A fitted model's guesses for real and hypothetical materials (not simulated directly):

| Crystal | Symmetry | Theory | Result |
|---|---|---|---|
| UCo2Al | P2_1/m | ML-r²SCAN | Fermi-level spin polarization magnitude 11 % |
| Sr2Cu3GaAl4 | P-4m2 | ML-r²SCAN | SOC-corrected formation energy -0.3 eV/atom |